Estimates from a network trained on simulations for known or invented materials (not calculations):

crystal; symmetry; functional; ε(0)
CdHfN2; R-3m; ML-DFT-r2SCAN; 63
Ac2Ge2O7; P2_1/c; ML-DFT-r2SCAN; 13
RaCaFe4O7; Cc; ML-r2SCAN+U, with HSE06's ε∞; 15
FeOsO4; P2_12_12; ML-r2SCAN and HSE06; 34
Be3Si27Ge9B9C; P-1; ML-DFT-r2SCAN; 13
BaTiO4; P-3m1; ML-r2SCAN and HSE06; 19
HfGeMn2O7; C2; ML-DFT-r2SCAN; 17
BeZrSiO5; P2_1/c; ML-DFT-r2SCAN; 12
NaAg2As3H6F12; P-1; ML-DFT-r2SCAN; 5.7
Ba2ZnZrS5; Cmc2_1; ML-DFT-r2SCAN; 25
Ba2Sn3O8; C2/m; ML-DFT-r2SCAN; 10
SrAlSiN3; Cc; ML-DFT-r2SCAN; 11
AgScP2O7; C2; ML-r2SCAN+U and HSE06; 10
Sr3SbBr3; I4_132; ML-r2SCAN+rVV10 and HSE06; 8
NiGeO3; C2/m; ML-PBEsol+U; 9
Sr2InTaO6; Fm-3m; ML-r2SCANh; 34